# Values estimated by a neural network for materials that may not exist (not simulated directly)

With ML-r2SCAN+rVV10 with HSE06 band edges, we obtain for Ba2MgWO6(110) [Fm-3m]/AlSb(110) [F-43m] a valence-band edge of Ba2MgWO6 above that of AlSb of -3.49 eV.

With ML-r2SCAN+rVV10 with HSE06 band edges, we obtain for SeO2(100) [P42/mbc]/K2Te(111) [Fm-3m], fit 2 a valence-band edge of SeO2 above that of K2Te of -3.86 eV.

Calculations on Pa-3 PtP2(110) on C2/c Ta2O5(110) with ML-r2SCAN+rVV10 with HSE06 band edges yield a valence-band edge of PtP2 above that of Ta2O5 of 2.47 eV.

Calculations on La2TiO5(001) [Pnma]/CaH2(001) [Pnma] with ML-r2SCAN+rVV10 with HSE06 band edges yield a valence-band edge of La2TiO5 above that of CaH2 of -1.51 eV.

With ML-r2SCAN+rVV10 with HSE06 band edges, we obtain for I4/mcm SrS2(100) on Fm-3m PbS(100), fit 2 a valence-band edge of SrS2 above that of PbS of -0.22 eV.

With ML-r2SCAN+rVV10 with HSE06 band edges, we obtain for BaSnO3(110) [Pm-3m]/CdSe(100) [F-43m] a valence-band edge of BaSnO3 above that of CdSe of -1.81 eV.

Calculations on P63/mmc MoS2(0001) on R-3 ZnTiO3(10-14) with ML-r2SCAN+rVV10 with HSE06 band edges yield a valence-band edge of MoS2 above that of ZnTiO3 of 2.43 eV.

Calculations on Ga2AsP(100) [P-4m2] [zincblende (110)]/PbSe(100) [Fm-3m] with ML-r2SCAN+rVV10 with HSE06 band edges yield a valence-band edge of Ga2AsP above that of PbSe of -0.16 eV.

With ML-r2SCAN+rVV10 with HSE06 band edges, we obtain for Fddd Ag2SO4(011) on R-3m RbNdO2(10-14) (remark: 4f levels left out) a valence-band edge of Ag2SO4 above that of RbNdO2 of -0.60 eV.

With ML-r2SCAN+rVV10 with HSE06 band edges, we obtain for ZrSiO4(100) [I41/amd]/MgO(100) [Fm-3m] a valence-band edge of ZrSiO4 above that of MgO of -1.34 eV.

With ML-r2SCAN+rVV10 with HSE06 band edges, we obtain for R-3m KNdTe2(10-11) on F-43m ZnSe(110) (remark: 4f levels left out) a valence-band edge of KNdTe2 above that of ZnSe of 0.86 eV.

Calculations on Sb2AsS2(20-1) [C2/m]/GeTe(100) [Fm-3m] with ML-r2SCAN+rVV10 with HSE06 band edges yield a valence-band edge of Sb2AsS2 above that of GeTe of -0.22 eV.